Machine-learning estimates, not calculations

ML-estimated r2SCAN+rVV10 predicts that I4mm Pb2ZrTiO6(110) [perovskite (100)] on Fm-3m Rb2Se(110) has a work of separation of 0.85 J/m2.

ML-estimated r2SCAN+rVV10 gives Pm-3m YZn(100) on R-3 Pd20Te7(11-20) a work of separation of 3.57 J/m2.

ML-estimated r2SCAN+rVV10 gives AlO2H(100) with a ZrIr3(100) overlayer (remark: this method failed a lab check: work of separation) a work of separation of 1.32 J/m2.

ML-estimated r2SCAN+rVV10 gives Li2O(111) with a GaS(0001) overlayer a work of separation of 0.25 J/m2.

ML-estimated r2SCAN+rVV10 gives Bi4Te3(10-14) with a BeF2(10-10) overlayer a work of separation of 0.57 J/m2.

ML-estimated r2SCAN+rVV10 gives PdGe(011) with a Ti2GaC(0001) overlayer a work of separation of 3.62 J/m2.

ML-estimated r2SCAN+rVV10 predicts that Au(110) with a PtSn(10-11) overlayer has a work of separation of 2.31 J/m2.

ML-estimated r2SCAN+rVV10 predicts that La2BiO2(103) with a PrHg(110) overlayer has a work of separation of 1.28 J/m2.

ML-estimated r2SCAN+rVV10 predicts that Ba3P2O8(0001) with a SrGa4O7(100) overlayer has a work of separation of 1.4 J/m2.

ML-estimated r2SCAN+rVV10 gives BaSe3(100) with a MgB4(100) overlayer a work of separation of 1.11 J/m2.

ML-estimated r2SCAN+rVV10 gives F-43m BN(110) on Fm-3m Xe(110) a work of separation of 0.18 J/m2.

ML-estimated r2SCAN+rVV10 gives Pm-3m LuMg(111) on R-3m Sr3P2O8(0001) (remark: this method failed a lab check: work of separation) a work of separation of 1.47 J/m2.

ML-estimated r2SCAN+rVV10 gives La2SiO5(010) with a Ta(110) overlayer (remark: this method failed a lab check: work of separation) a work of separation of 1.28 J/m2.

ML-estimated r2SCAN+rVV10 gives Cmc21 ZrGeTe4(010) on F-43m GaP(100) a work of separation of 0.3 J/m2.

ML-estimated r2SCAN+rVV10 gives t-HfO2(100) with a Nb3Ge(100) overlayer (remark: this method failed a lab check: work of separation) a work of separation of 2.61 J/m2.

ML-estimated r2SCAN+rVV10 gives Ti3B4(001) with a MoSi2(101) overlayer a work of separation of 3.96 J/m2.